Machine-learning estimates, not calculations

{"formula": "monoclinic HfO2", "case": "Ta–Fe defect pair (Ta_Hf–Fe_i)", "xc": "estimated HSE06", "remark": "shallow levels aren't counted", "(2+/3+) CTL above the VBM [eV]": 2.18}